Crystal	Theory	Remark	Estimated Tauc gap energy E_T [eV]
amorphous SiO2-Al2O3-La2O3-P2O5 (molar ratio 86.4:5.1:4.5:4)	ML-r²SCAN with HSE06's shift	a learned potential made the glass; this method failed a lab check	6.80
amorphous Pb50Sb29Bi15Mg6 oxide	ML-r²SCAN with HSE06's shift	a learned potential made the glass; this method failed a lab check	3.06
amorphous La2O3-Lu2O3 (molar ratio 81:19)	ML-r²SCAN with HSE06's shift	a learned potential made the glass; this method failed a lab check	4.85
amorphous Al0.59W0.41O1.9N0.14	ML-r²SCAN with HSE06's shift	a learned potential made the glass; this method failed a lab check	4.07
amorphous P0.71Si0.29O0.72N1.09	ML-r²SCAN with HSE06's shift	a learned potential made the glass; this method failed a lab check	5.02
amorphous Al2O3–P2O5–HfO2 (59.6 mol% Al2O3, 15.8 mol% P2O5, 24.6 mol% HfO2)	ML-r²SCAN with HSE06's shift	a learned potential made the glass; this method failed a lab check	6.20
amorphous ZnO–SrO–Y2O3 (55.2 mol% ZnO, 40.6 mol% SrO, 4.2 mol% Y2O3)	ML-r²SCAN with HSE06's shift	a learned potential made the glass; this method failed a lab check	3.06
amorphous SiO2–ZrO2–B2O3 (58.4 mol% SiO2, 29.2 mol% ZrO2, 12.4 mol% B2O3)	ML-r²SCAN with HSE06's shift	a learned potential made the glass; this method failed a lab check	5.87
amorphous HfO2-SiO2-ZrO2 (molar ratio 62:22:16)	ML-r²SCAN with HSE06's shift	a learned potential made the glass; this method failed a lab check	5.51
amorphous W12Ag4Te44Sb40	ML-r²SCAN with HSE06's shift	a learned potential made the glass; this method failed a lab check	0.64
amorphous TiO2–HfO2–Ta2O5 (60.9 mol% TiO2, 30.4 mol% HfO2, 8.7 mol% Ta2O5)	ML-r²SCAN with HSE06's shift	a learned potential made the glass; this method failed a lab check	4.18
amorphous HfO2–SiO2–ZrO2–Al2O3 (61.7 mol% HfO2, 18.1 mol% SiO2, 13.8 mol% ZrO2, 6.4 mol% Al2O3)	ML-r²SCAN with HSE06's shift	a learned potential made the glass; this method failed a lab check	5.54
amorphous In2O3–B2O3–Li2O (62 mol% In2O3, 30 mol% B2O3, 8 mol% Li2O)	ML-r²SCAN with HSE06's shift	a learned potential made the glass; this method failed a lab check	2.91
amorphous ZrO2–SrO (75 mol% ZrO2, 25 mol% SrO)	ML-r²SCAN with HSE06's shift	a learned potential made the glass; this method failed a lab check	5.24
amorphous Si70Ca30 oxynitride with 50% N	ML-r²SCAN with HSE06's shift	a learned potential made the glass; this method failed a lab check	5.05
amorphous Si75Hf25 oxide	ML-r²SCAN with HSE06's shift	a learned potential made the glass; this method failed a lab check	6.34
amorphous Sb41Te23Hf19Ge17	ML-r²SCAN with HSE06's shift	a learned potential made the glass; this method failed a lab check	0.78
amorphous TiO2-SiO2-HfO2 (molar ratio 71:21:8)	ML-r²SCAN with HSE06's shift	a learned potential made the glass; this method failed a lab check	4.19
amorphous Ge36Te38S26	ML-r²SCAN with HSE06's shift	a learned potential made the glass; this method failed a lab check	0.72
amorphous ZrO2–Ta2O5–La2O3 (63 mol% ZrO2, 26 mol% Ta2O5, 11 mol% La2O3)	ML-r²SCAN with HSE06's shift	a learned potential made the glass; this method failed a lab check	4.93
amorphous Se70Sb14As10S6	ML-r²SCAN with HSE06's shift	a learned potential made the glass; this method failed a lab check	1.34
amorphous Si0.77Zr0.23O0.55N0.97	ML-r²SCAN with HSE06's shift	a learned potential made the glass; this method failed a lab check	3.61
amorphous In2O3–GeO2–Nb2O5 (31.4 mol% In2O3, 54 mol% GeO2, 14.6 mol% Nb2O5)	ML-r²SCAN with HSE06's shift	a learned potential made the glass; this method failed a lab check	3.77
amorphous Si80H20 oxide	ML-r²SCAN with HSE06's shift	a learned potential made the glass; this method failed a lab check	7.84